Properties predicted by machine learning for real and hypothetical materials

We ran ML-r²SCAN on the (010) surface of SiO2 (space group Cc) and found that its surface energy per unit area is 1.87 J/m^2.
When the (104) surface of Sc3Mg5 (space group P4/mmm) is calculated with ML-r²SCAN, the surface energy per unit area is 1.04 J/m^2.
We ran ML-r²SCAN+U on the (130) surface of Y2Ni2O5 (space group Cmcm) and found that its surface energy per unit area is 1.19 J/m^2.
We ran ML-r²SCAN on monoclinic Fe1 Ni19 O20(0 0 1) (space group C2/m) and found that its surface energy per unit area is 1.26 J/m^2.
We ran ML-r²SCAN on the (100) surface of BeCdSi2As4 (space group I-4) and found that its surface energy per unit area is 0.78 J/m^2.
When pyrite IrTe<sub>2</sub>(1 1 0) is calculated with ML-r²SCAN+rVV10, the surface energy per unit area is 0.81 J/m^2.
We ran ML-r²SCAN on orthorhombic Fe1 Ga5 Ru6(0 1 0) (space group Cmmm) and found that its surface energy per unit area is 1.97 J/m^2.
When tetragonal Be4 Te5 Zn1(1 0 2) (space group I-4) is calculated with ML-r²SCAN+rVV10, the surface energy per unit area is 0.54 J/m^2.
We ran ML-r²SCAN on hexagonal Al3 Hf4(10-13) (space group P6/mmm) and found that its surface energy per unit area is 2.14 J/m^2.
When the (031) surface of AsON (space group P212121) is calculated with ML-r²SCAN+D4, the surface energy per unit area is 0.79 J/m^2.
When the (110) surface of PdTi15Ge4O40 (space group P-1) is calculated with ML-r²SCAN, the surface energy per unit area is 1.00 J/m^2.
When tetragonal As1 Bi1 Sb2(1 0 0) (space group P4mm) is calculated with ML-r²SCAN+rVV10, the surface energy per unit area is 0.48 J/m^2.
We ran ML-r²SCAN on the (10-1) surface of K2IrO3 (space group C2/m) and found that its surface energy per unit area is 0.47 J/m^2.
We ran ML-r²SCAN on monoclinic Nb3 Rh7(4 0 1) (space group C2/m) and found that its surface energy per unit area is 2.63 J/m^2.
When trigonal Be1 N2 Zr1(01-13) (space group P3m1) is calculated with ML-r²SCAN, the surface energy per unit area is 1.37 J/m^2.
We ran ML-r²SCAN+rVV10 on monoclinic Ir2 Sn1 Te6(1 0 0) (space group C2/m) and found that its surface energy per unit area is 0.48 J/m^2.
We ran ML-r²SCAN on the (001) surface of Y6Sb2PTe3 (space group C2/m) and found that its surface energy per unit area is 0.89 J/m^2.
When tetragonal Al1 Sc2 W1(1 0 1) (space group P4/mmm) is calculated with ML-r²SCAN, the surface energy per unit area is 1.72 J/m^2.
We ran ML-r²SCAN on triclinic C<sub>12</sub>H<sub>7</sub>NO<sub>3</sub>(2 -1 1) (space group P-1) and found that its surface energy per unit area is 0.10 J/m^2.
We ran ML-r²SCAN on the (121) surface of Au3NbTe4 (space group Pbcn) and found that its surface energy per unit area is 0.26 J/m^2.
When cubic Bi1 Cs3 Se3(1 0 0) (space group P2<sub>1</sub>3) is calculated with ML-r²SCAN, the surface energy per unit area is 0.15 J/m^2.
We ran ML-r²SCAN+rVV10 on tetragonal Ca1 Os4(1 1 2) (space group I4/mmm) and found that its surface energy per unit area is 2.16 J/m^2.
We ran ML-r²SCAN on monoclinic Ca1 N2 Sn1 Zn1(1 1 -1) (space group P2<sub>1</sub>/c) and found that its surface energy per unit area is 0.70 J/m^2.
We ran ML-r²SCAN on monoclinic Ca3 In1 Zn3(3 1 -2) (space group C2/m) and found that its surface energy per unit area is 0.73 J/m^2.